Values estimated by a neural network for materials that may not exist (not simulated directly):

LiSc8(CH)(CH2)3F20 (P1) by ML-r2SCAN meta-GGA → volume per atom 12 Å^3/atom
Sc12Co5In (Immm) by ML-r2SCAN meta-GGA → magnetisation μ_0M 0.02 T
Sc3CuAl (P6/mmm) by ML-r2SCAN meta-GGA → σ_abs/V for a small spherical nanoparticle in water at λ = 400–700 nm 22 μm²/μm³
Li4MnSnO4 (Immm), at 300 K by ML-r2SCAN meta-GGA → median lifetime of the phonons responsible for heat conduction 8 ps
Ba5H11CuClO7S (P2_1) by ML-r2SCAN+rVV10 → predicted direct band gap deformation potential ∂E_g,dir/∂ln V -0.2 eV
Zr9MoC4N3 (P-6m2) by ML-r2SCAN meta-GGA → intensity reflection coefficient at 650 nm 51 %
K2VMo7Te16 (P1) by ML-r2SCAN meta-GGA → energy change from FM to the most stable non-FM ordering -2 meV per magnetic atom
HfCoAu4 (C2/m) by ML-r2SCAN meta-GGA → ratio of bulk to shear moduli (K/G) 3.4
Ba3In4Al2 (C2/m) by ML-r2SCAN meta-GGA → plasma frequency along the direction where it is highest 2.9 eV
NdCoP2 (P4/nmm) by ML-r2SCAN meta-GGA → Debye temperature θ_D 416 K
FePtVO6 (P-31c), at 300 K by ML-r2SCAN+U → percent 4-phonon contribution to τ⁻¹ of heat-carrying phonons 4.6
Mg3WN4 (I-43m) by ML-r2SCAN meta-GGA → crystallographic density D_x 6.3 g/cm3
Y2RhO3 (R-3m) by ML-r2SCAN meta-GGA → resistivity scaling figure of merit ρλ for the best axis 16 ×10⁻¹⁶ Ω m²
LaTiGa3 (P6_3/mmc) by ML-r2SCAN meta-GGA → D(E_F) 0.39 per eV per atom
CaMgZn2Al2 (P-3m1) by ML-r2SCAN meta-GGA → resistivity–mean free path product along the worst axis 16 ×10⁻¹⁶ Ω m²
Cs2TiF6 (Fm-3m) by ML-r2SCAN+rVV10 → highest LO phonon frequency at Γ 655 cm^-1
Pb8Rh3RuS16 (I-4) by ML-r2SCAN meta-GGA → root-mean-square Fermi velocity 1.8 ×10⁵ m/s
Sr6ScCr(BO3)6 (R-3), at 300 K by ML-r2SCAN+U → C_V per unit volume 2.3 MJ/(m³ K)
Ba2Sr2Y3MgNi (Pmm2) by ML-r2SCAN meta-GGA → imaginary part of the interband dielectric function at 1.5 eV 17
CrGeNO6 (P4_2nm) by ML-r2SCAN+U → predicted minimum direct band gap 1.6 eV
Bi2WO7 (P-1), at 300 K by ML-r2SCAN meta-GGA → median lifetime of the phonons responsible for heat conduction 6 ps
MnInPd2Au2 (P2_1/m) by ML-r2SCAN meta-GGA → maximum local moment m_max 4 μ_B
Ba3Ca5In4Sn3 (P-62m) by ML-r2SCAN meta-GGA → σ_abs/V for a small spherical nanoparticle in water at λ = 700–1350 nm 4.6 μm²/μm³
MnRuIr4 (C2/m) by ML-r2SCAN meta-GGA → D(E_F) 0.9 per eV per atom